Machine-learning estimates, not calculations

- wurtzite GaN [P63mc], substitutional carbon on the gallium sublattice next to an Y_Ga substitution: ML-estimated HSE06 energy lowering upon pairing, C_Ga(+1) + Y_Ga(0) + e⁻ → C_Ga–Y_Ga(0) 0.75 eV
- SnO [P4/nmm], mobile interstitial N in the -3 charge state, tetragonal: ML-r2SCAN hopping barrier for long-range diffusion 1.23 eV
- monoclinic ZrO2, In on Zr's site next to interstitial H: ML-estimated HSE06 charge-conserving binding energy for In_Zr(-1) + H_i(-1) → In_Zr–H_i(-2) -0.08 eV
- bixbyite In2O3, extra Li atom between lattice sites immediately neighbouring a single W atom replacing In: ML-HSE06 charge-neutral pair binding energy -0.61 eV
- 3C-SiC, Sc on the Si sublattice immediately neighbouring one Ni atom in place of a host C atom: surrogate HSE06 association energy for Ni_C(+2) + Sc_Si(0) → Ni_C–Sc_Si(+2) 2 eV
- cubic BN, Cd atom at an interstitial site with charge +1: estimated r2SCAN diffusion barrier 1.38 eV
- SnO2 [P42/mnm], Mo in interstitial configuration, q = +6, rutile: ML-estimated r2SCAN migration energy 1.29 eV
- silicon, Zn_Si-N_i pair: ML-estimated HSE06 complex binding energy for total charge 0 1.55 eV
- w-AlN, Cd on Al's site next to interstitial Cr: estimated HSE06 (remark: shallow levels aren't counted) location of ε(0/-1) above the valence band edge 4.46 eV
- ZnSe, S substituting Se and migrating via a Se vacancy with charge -2, zinc-blende: ML-HSE06 activation energy for migration 2.52 eV
- polar orthorhombic HfO2 [Pca21], interstitial Co beside C replacing a Hf atom: estimated HSE06 (remark: shallow levels aren't counted) ε(-5/-6) above the valence band maximum 6.02 eV
- wurtzite ZnO, In in interstitial configuration with charge +3: estimated HSE06 activation energy for migration 1.17 eV
- ZB GaAs, carbon atom occupying a gallium site next to silicon on the gallium site: estimated HSE06 binding energy (positive if they attract) (C_Ga(-1) + Si_Ga(+1) → C_Ga–Si_Ga(0)) 0.48 eV
- hexagonal La2O3, one Li atom in an interstitial position next to Lu occupying one La site: surrogate HSE06 (remark: shallow levels aren't counted) E(0/-1) − E_VBM 5.07 eV
- InGaZnO4 [P2/m], vacancy of In next to interstitial vanadium (V, which isn't a vacancy), an ordered alloy: ML-estimated hybrid DFT (HSE06) complex binding energy for (V_In–vanadiumᵢ) (q = +2) formed from V_In (q = -1) + vanadiumᵢ (q = +3) (energy released on pairing) 4.24 eV
- beta-Si3N4 [P63/m], nearest-neighbor pair of a Li interstitial and Zr replacing a Si atom: ML-estimated HSE06 stabilization energy of the pair in Zr_Si(0) + Li_i(-1) → Zr_Si–Li_i(-1) 1.81 eV
- rock-salt MgO, Ti_Mg-Ti_Mg pair: ML-predicted HSE06 binding energy (positive if they attract) (Ti_Mg(0) + Ti_Mg(+1) → Ti_Mg–Ti_Mg(+1)) 0.42 eV
- α-quartz SiO2, one N atom in place of a host O atom directly beside the Be-on-Si substitution: ML-predicted HSE06 fixed-charge binding energy (q = -3) -2.28 eV
- zinc-blende InP, Sb at a site normally held by In and Ti on the In sublattice side by side: ML-estimated HSE06 energy released by the reaction Sb_In(+2) + Ti_In(+1) → Sb_In–Ti_In(+3) -0.53 eV
- zinc-blende SiGe, complex of Sn in place of one Ge atom and a Mn_i interstitial, an ordered alloy: ML-predicted HSE06 fixed-charge binding energy (q = +2) 0.11 eV
- alpha-Al2O3, Li on Al's site next to Si on Al's site: surrogate HSE06 association energy for Li_Al(-2) + Si_Al(-1) → Li_Al–Si_Al(-3) -0.32 eV
- rutile TiO2, N-on-O substitution and the Ca_Ti substitutional defect on neighbouring sites: ML-estimated HSE06 (remark: shallow levels aren't counted) transition level above valence band (+2/-3) 1.75 eV
- β-Ga2O3, one Ga atom in an interstitial position and one Co atom in an interstitial position on neighbouring sites: surrogate HSE06 defect-pair binding energy for Co_i(+1) + Ga_i(+3) → Co_i–Ga_i(+4) -0.97 eV
- HfZrO4 [Pc], Li on the Zr sublattice next to B occupying one Zr site, an ordered alloy: ML-HSE06 (remark: shallow levels aren't counted) transition level above valence band (-1/-2) 1.51 eV